Estimated by a model fitted to DFT

{"compound": "GaAs", "space_group": "F-43m", "system": "C on As moving with a neighbouring V_As [+2], zinc-blende", "method": "ML-r2SCAN", "long-range migration barrier [eV]": 2.33}
{"compound": "wurtzite GaN", "system": "extra, interstitial N atom beside a missing Ga atom", "method": "ML-predicted HSE06", "remark": "shallow levels aren't counted", "(+2/+1) level measured from the valence band maximum [eV]": 0.73}
{"compound": "cuprite Cu2O", "system": "substitutional Ta on the Cu sublattice paired with an extra, interstitial H atom", "method": "estimated HSE06", "binding energy (attraction positive) for Ta_Cu(+1) + H_i(0) → Ta_Cu–H_i(+1) [eV]": 1.36}
{"compound": "ZnO", "system": "interstitial Mo atoms in the +4 charge state, wurtzite", "method": "estimated r2SCAN", "activation energy for migration [eV]": 1.31}